Machine-learning estimates, not calculations

When cubic Au(100) on a cubic Co(100) substrate is calculated with surrogate r2SCAN+rVV10, the work of separation (WoS) is 3.35 J/m2.

We ran surrogate r2SCAN+rVV10 on P42/m PdS(110) on P-43m Cu3VS4(110) and found that its work of separation (WoS) is 0.69 J/m2.

When cubic Ir₃Ge₇(110) on a rhombohedral Sr₂NI(10-14) substrate is calculated with surrogate r2SCAN+rVV10 (remark: this method failed a lab check: work of separation), the work of separation (WoS) is 0.99 J/m2.

When orthorhombic Zr₃AlN(021) on an orthorhombic Sr₂PdO₃(001) substrate is calculated with surrogate r2SCAN+rVV10 (remark: this method failed a lab check: work of separation), the work of separation (WoS) is 1.69 J/m2.

When P-3m1 HfSe2(0001) on I-42d CuInS2(101) is calculated with surrogate r2SCAN+rVV10, the work of separation (WoS) is 0.21 J/m2.

When cubic TbTe(100) on a cubic Fe₃Si(100) substrate is calculated with surrogate r2SCAN+rVV10, the work of separation (WoS) is 2.05 J/m2.

When orthorhombic FeB(210) on a hexagonal TaB₂(10-11) substrate is calculated with surrogate r2SCAN+rVV10, the work of separation (WoS) is 3.04 J/m2.

We ran surrogate r2SCAN+rVV10 on tetragonal Sn(101) on a hexagonal C(0001) substrate and found that its work of separation (WoS) is 0.33 J/m2.

We ran surrogate r2SCAN+rVV10 on orthorhombic WTe₂(001) on an orthorhombic Y₃Ge₄(001) substrate and found that its work of separation (WoS) is 0.82 J/m2.

We ran surrogate r2SCAN+rVV10 on cubic Co₂MnSn(100) on a cubic Li₃NbO₄(100) substrate (remark: this method failed a lab check: work of separation) and found that its work of separation (WoS) is 1.91 J/m2.

We ran surrogate r2SCAN+rVV10 on orthorhombic TiSi(110) on a cubic Pt(111) substrate and found that its work of separation (WoS) is 4.33 J/m2.

When Pm-3m PbTiO3(100) on F-43m AlAs(110) is calculated with surrogate r2SCAN+rVV10, the work of separation (WoS) is 1.14 J/m2.

When P63/mmc PtSn(10-10) on Pnma SrRuO3(010) is calculated with surrogate r2SCAN+rVV10, the work of separation (WoS) is 1.49 J/m2.

We ran surrogate r2SCAN+rVV10 on hexagonal BeO(11-20) on a cubic Ag₂O(110) substrate and found that its work of separation (WoS) is 1.08 J/m2.

We ran surrogate r2SCAN+rVV10 on tetragonal BiOF(001) on a cubic BaSnO₃(100) substrate and found that its work of separation (WoS) is 0.73 J/m2.

When Pm-3m CsPbBr3(110) on P21/m HfSe3(10-1) is calculated with surrogate r2SCAN+rVV10, the work of separation (WoS) is 0.27 J/m2.

When orthorhombic ZrGeTe₄(010) on an orthorhombic K₂PtS₂(011) substrate is calculated with surrogate r2SCAN+rVV10, the work of separation (WoS) is 0.25 J/m2.

We ran surrogate r2SCAN+rVV10 on Pm-3n V3Sn(111) on Fd-3m NdMg2(111) and found that its work of separation (WoS) is 2.86 J/m2.

When hexagonal Zr₅Si₃(0001) on a hexagonal CdS(10-10) substrate is calculated with surrogate r2SCAN+rVV10 (remark: this method failed a lab check: work of separation), the work of separation (WoS) is 2.51 J/m2.

When Pm-3m NbRh3(110) on Pnma SrSnO3(010) is calculated with surrogate r2SCAN+rVV10 (remark: this method failed a lab check: work of separation), the work of separation (WoS) is 2.94 J/m2.

We ran surrogate r2SCAN+rVV10 on Pm-3m NdCd(111) on Pn-3m SiC2N4(111) (remark: this method failed a lab check: work of separation) and found that its work of separation (WoS) is 1.69 J/m2.

When cubic SrMg(100) on a rhombohedral KNdTe₂(10-14) substrate is calculated with surrogate r2SCAN+rVV10 (remark: this method failed a lab check: work of separation), the work of separation (WoS) is 0.69 J/m2.

When Fd-3m SrPd2(100) on Fm-3m Au(110) is calculated with surrogate r2SCAN+rVV10, the work of separation (WoS) is 2.84 J/m2.

When P63/mmc Lu(10-10) on Fm-3m Pd(111) is calculated with surrogate r2SCAN+rVV10, the work of separation (WoS) is 5.06 J/m2.

We ran surrogate r2SCAN+rVV10 on the WB(112) (α-MoB structure)/V(110) interface (remark: this method has passed no lab check, and failed one on pairs that react) and found that its interfacial cleavage energy is 5.48 J/m2.

We ran surrogate r2SCAN+rVV10 on P63/mmc K3P(10-10) on Pmc21 AlGaN2(100) [wurtzite (11-20)] and found that its work of separation (WoS) is 0.74 J/m2.

We ran surrogate r2SCAN+rVV10 on cubic Ti₃AlC(110) on a cubic BaSnO₃(110) substrate (remark: this method failed a lab check: work of separation) and found that its work of separation (WoS) is 3.9 J/m2.

We ran surrogate r2SCAN+rVV10 on P6/mmm ThNi2(10-11) on R-3 CaPtF6(01-12) (remark: this method failed a lab check: work of separation) and found that its work of separation (WoS) is 4.4 J/m2.

When tetragonal MnGa(001) on a cubic Yb(100) substrate is calculated with surrogate r2SCAN+rVV10, the work of separation (WoS) is 2.3 J/m2.

When cubic PdSb₂(100) on a tetragonal BaTiO₃(100) substrate is calculated with surrogate r2SCAN+rVV10 (remark: this method failed a lab check: work of separation), the work of separation (WoS) is 0.57 J/m2.

When hexagonal Ru(10-10) on a cubic BN(110) substrate is calculated with surrogate r2SCAN+rVV10 (remark: this method failed a lab check: work of separation), the work of separation (WoS) is 2.23 J/m2.

We ran surrogate r2SCAN+rVV10 on monoclinic HfO₂(11-1) on a cubic YPtSb(100) substrate and found that its work of separation (WoS) is 1.11 J/m2.